Learned estimates of DFT results for possibly hypothetical materials.

Calculations on Ga₂Zn₂Mg₃ (space group Immm, no. 71) with ML-DFT-r2SCAN yield a mean imaginary part of the interband dielectric function from 800 to 2500 nm of 25.3.

With ML-DFT-r2SCAN, we obtain for Ru₃IrV₂₀Zr₁₆ (space group P6̄2m, no. 189) a mean imaginary part of the interband dielectric function from 800 to 2500 nm of 55.2.

With ML-DFT-r2SCAN, we obtain for AlCu₂Mg (space group Fm3̄m, no. 225) a mean imaginary part of the interband dielectric function from 800 to 2500 nm of 7.9.

With ML-DFT-r2SCAN, we obtain for PtPd₃In₂Sb₄ (space group P4̄m2, no. 115) a mean imaginary part of the interband dielectric function from 800 to 2500 nm of 44.8.